At the ML-r2SCAN+D4 level, the MnSe₂I₂ (221̄) surface (C2/m, monoclinic) shows a surface energy σ of 0.17 J m⁻².
At the ML-r2SCAN+rVV10 level, Rb₂Ca₃Br₈ (C2/m, monoclinic) shows a G-modulus of 5.5 GPa.
According to ML-DFT (r2SCAN), La₂Pd₃Ga₂ (P6₃/mmc, hexagonal) has an unscreened plasma frequency of 3.46 eV.
According to ML-r2SCAN+rVV10, a trigonal BaMg₂Bi₂(0001)/trigonal Sm₂O₂S(0001) stack (remark: this method failed a lab check) has a work per unit area to separate the interface into two free surfaces of 0.78 J m⁻².
According to ML-DFT-PBEsol, Sc₇Al₂Te₂ (Imm2, orthorhombic) has a predicted band-gap energy of 0.00 eV.
At the ML-DFT (r2SCAN) level, BeSb on amorphous Al2O3 (remark: a learned potential made the glass) shows an unrelaxed work of separation of 1.43 J m⁻².
At the ML-RPBE level, the Sc₃Si (110) surface (P4₂/n, tetragonal) shows a *COOH adsorption energy ΔE from RPBE of -2.63 eV.
At the ML-r2SCAN+rVV10 with HSE06 band edges level, hydrogen in an interstitial position (Hᵢ) in palladium(II) selenite (P2₁/m, monoclinic) (remark: further charges may be stable) shows an E(+1/0) - E_VBM of 1.29 eV.